Approximate values: calculated results with some random noise added.

At the approximate r²SCAN+rVV10 with HSE06 band edges level, the ΔEc (Mo0.75W0.25S2 relative to MoTeSe) for a Mo0.75W0.25S2/MoTeSe van der Waals heterostructure is 0.15 eV.
With exchange and correlation described by approximate r²SCAN+rVV10 with HSE06 band edges, the ΔEc (WSSe relative to WS2) for a WSSe/WS2 van der Waals heterostructure is about 0.4 eV.
The table lists the approximate r²SCAN+rVV10 with HSE06 band edges ΔEc (Mo0.25W0.75S2 relative to HfSSe) for a Mo0.25W0.75S2/HfSSe van der Waals heterostructure as about 0.93 eV.
The predicted ΔEc (Bi2Se3 relative to MoSi2N4) for a Bi2Se3/MoSi2N4 van der Waals heterostructure, using approximate r²SCAN+rVV10 with HSE06 band edges, is -1.85 eV.
[approximate r²SCAN+rVV10 with HSE06 band edges] The ΔEc (MoS2 relative to WSeTe) for a MoS2/WSeTe van der Waals heterostructure is -1.0 eV.
In the approximate r²SCAN+rVV10 with HSE06 band edges description of a LaOCl/WSSe van der Waals heterostructure, the ΔEc (LaOCl relative to WSSe) is about 1.32 eV.
For the ΔEc (MoSeS relative to Bi2Te3) of a MoSeS/Bi2Te3 van der Waals heterostructure, approximate r²SCAN+rVV10 with HSE06 band edges yields about 1.13 eV.
According to approximate r²SCAN+rVV10 with HSE06 band edges, the ΔEc (BN relative to Bi2Te2S) for a BN/Bi2Te2S van der Waals heterostructure equals 3.68 eV.
The approximate r²SCAN+rVV10 with HSE06 band edges result for the ΔEc (InOCl relative to MoSSe) of an InOCl/MoSSe van der Waals heterostructure is -0.98 eV.
For a PtTe2/HfSe2 van der Waals heterostructure (remark: unreliable, as it has next to no gap), we find the approximate r²SCAN+rVV10 with HSE06 band edges ΔEc (PtTe2 relative to HfSe2) to be 0.9 eV.
